Read every value below as a machine-learned estimate of what the stated method would give, not as a calculation or measurement. Some random noise has been added.

The complex binding energy (> 0 is attractive) for neutral defects that ML-predicted HSE06 assigns to Nb on Zr's site next to interstitial S in ZrSiO4 (I41/amd) is about 4.4 eV.
[ML-predicted HSE06] The binding energy (neutral pair from neutral constituents, energy cost of separating the pair) for a vacancy of O next to interstitial Cu in rutile SnO2 (P42/mnm) is 1.47 eV.
Modelling Hf on W's site next to interstitial B in 2H-WSe2 (P63/mmc) with ML-predicted HSE06, one finds that the association energy for neutral pair from neutral constituents (energy cost of separating the pair) is 1.1 eV.
Checked the ML-predicted HSE06 pairing energy (energy cost of separating the pair) for neutral pair from neutral constituents for the complex formed by Sc-site Ba and a native O interstitial in cubic Sc₂O₃ (Ia3̄) and got about 0.59 eV.
